{"formula": "hexagonal Ta2GdN", "sg": "P63/mmc", "xc": "ML-r2SCAN+rVV10", "ΔE_f [eV per atom]": -0.79}
{"formula": "orthorhombic CaAu2Bi2", "sg": "Cmcm", "case": "(021) slab", "xc": "ML-r2SCAN+rVV10", "vacuum work function [eV]": 4.14}
{"formula": "Ir3Sn7", "sg": "Im-3m", "xc": "ML-r²SCAN", "bare plasma frequency ω_pl [eV]": 2.53}
{"formula": "amorphous Zr50As26Si24 oxide", "xc": "ML-r²SCAN", "remark": "a learned potential made the glass", "zero-frequency dielectric constant": 12.3}
{"formula": "hexagonal ZnS", "sg": "P63mc", "case": "(10-10) slab", "xc": "ML-r2SCAN+rVV10", "ionization potential (IP) [eV]": 6.12}
{"formula": "monoclinic CaScCF", "sg": "P21/m", "xc": "ML-r2SCAN+D4", "ΔE_f [eV per atom]": -1.82}
{"formula": "BiTaW2O10", "sg": "Amm2", "case": "Ta vacancy", "xc": "ML-r2SCAN with HSE06 band edges", "remark": "further charges may be stable", "acceptor ionization energy (0/-) [eV]": 1.15}
{"formula": "trigonal CaZn2As2(0001) covered by cubic Ag(110)", "xc": "ML-r2SCAN+rVV10", "remark": "this method failed a lab check", "ideal work of separation [J/m2]": 1.30}
{"formula": "tetragonal ZnP2(001) with a rhombohedral RbErO2(10-14) overlayer", "xc": "ML-r2SCAN+rVV10 with HSE06 band edges", "remark": "4f levels left out", "valence band discontinuity ΔE_v (positive if higher in RbErO2) [eV]": -1.74}
{"formula": "K0.5Ag0.5Nb0.75Sb0.25O3/SrSnO3 heterojunction on a (001) Ba0.5Pb0.5Hf0.5Ti0.5O3 substrate", "xc": "an ML model of a dielectric-dependent hybrid+SOC", "remark": "this method failed a lab check", "valence band discontinuity ΔE_v (positive if higher in K0.5Ag0.5Nb0.75Sb0.25O3) [eV]": 0.75}
{"formula": "tetragonal Ca2MgN2", "sg": "I4/mmm", "xc": "ML-r²SCAN", "remark": "without LO-TO splitting", "maximum zone-center phonon frequency (no LO-TO splitting) [cm-1]": 628}
{"formula": "monoclinic SmVNbO6", "sg": "C2/c", "xc": "ML-r2SCAN+U", "remark": "without LO-TO splitting", "maximum zone-center phonon frequency (no LO-TO splitting) [cm-1]": 770}
{"formula": "a-In21Se79 (at.%)", "xc": "an ML model of a learned potential", "density [g/cm3]": 4.78}
{"formula": "Fe3GaP2", "sg": "P63/mmc", "case": "(11-22) surface", "xc": "ML-r²SCAN", "surface formation energy [J/m2]": 1.33}
{"formula": "Bi4P2Te3", "sg": "P-3m1", "case": "(0001) surface", "xc": "ML-r2SCAN+D4", "ionization potential (IP) [eV]": 5.33}
{"formula": "triclinic ordered W0.75Mo0.25Te3O12", "sg": "P-1", "case": "(212) slab", "xc": "ML-r²SCAN", "surface formation energy [J/m2]": 1.28}
{"formula": "monoclinic FrAlTeS3", "sg": "P21/m", "case": "Al vacancy", "xc": "ML-r2SCAN with HSE06 band edges", "remark": "further charges may be stable", "acceptor ionization energy (0/-) [eV]": 0.46}
{"formula": "cubic Ag", "sg": "Fm-3m", "case": "dilute solid solution of niobium", "xc": "ML-r²SCAN", "solution energy E_sol (elemental solute reference) [eV]": 1.84}
{"formula": "rhombohedral PtSi64", "sg": "R-3m", "case": "interstitial H atom", "xc": "an ML model of the study of a defect (r2SCAN, against HSE06's band edges)", "remark": "further charges may be stable", "defect formation energy E_f (E_F at midgap, most favorable chemical potentials) [eV]": 1.52}
{"formula": "monoclinic Ca2V2O7", "sg": "C2/m", "case": "T/K = 300", "xc": "ML-r²SCAN", "lattice thermal conductivity without isotope scattering [W m-1 K-1]": 3.7}
{"formula": "Ti5Sn2C3", "sg": "R-3m", "case": "(01-18) surface", "xc": "ML-r²SCAN", "vacuum work function [eV]": 3.60}
{"formula": "Ir alloyed with K (T = 750 K)", "xc": "ML-r²SCAN", "grain boundary segregation free energy [eV]": -2.10}
{"formula": "β-(AlxGa1−x)2O3 (x = 0.375)/β-(InxGa1−x)2O3 (x = 0.125) heterojunction on a (−201) β-Al2O3 substrate", "xc": "an ML model of a dielectric-dependent hybrid+SOC", "remark": "this method failed a lab check", "conduction band discontinuity ΔE_c (positive if higher in β-In0.25Ga1.75O3) [eV]": -0.79}
{"formula": "tetragonal BiOF(001) with a cubic TbN(100) overlayer", "xc": "ML-r2SCAN+rVV10 with HSE06 band edges", "remark": "4f levels left out", "valence band discontinuity ΔE_v (positive if higher in TbN) [eV]": 3.48}
{"formula": "amorphous Si56Mg44 oxynitride with 16% N", "xc": "ML-r²SCAN", "remark": "a learned potential made the glass", "energy of formation [eV per atom]": -2.59}
{"formula": "orthorhombic NiCuO2", "sg": "Cmmm", "xc": "ML-r²SCAN", "remark": "without LO-TO splitting", "maximum zone-center phonon frequency (no LO-TO splitting) [cm-1]": 588}
{"formula": "trigonal BaHg2Br2ClF15", "sg": "P-3", "xc": "ML-r2SCAN+rVV10", "ΔE_f [eV per atom]": -1.58}
{"formula": "hexagonal LaHfScCo5", "sg": "P-6m2", "xc": "ML-r²SCAN", "predicted E_g [eV]": 0.00}
{"formula": "P63/mmc Zn(0001) on 4H SiC(10-10)", "xc": "ML-r2SCAN+rVV10 with HSE06 band edges", "remark": "this method failed a lab check", "Φ_Bn [eV]": 1.77}
{"formula": "tetragonal ordered Hg0.5Cd0.5GeAs2", "sg": "I-4", "case": "(100) slab", "xc": "ML-r²SCAN", "F adsorption energy (r2SCAN) [eV]": -0.70}
{"formula": "ML ZrNCl in contact with Ta2Se", "xc": "ML-r2SCAN+rVV10", "unrelaxed separation energy per unit area [J/m2]": 0.31}
{"formula": "Na2CeUTe4", "sg": "P2/m", "case": "(111) surface, from the bulk band edges", "xc": "ML-HSE06", "ionization potential (IP) [eV]": 4.26}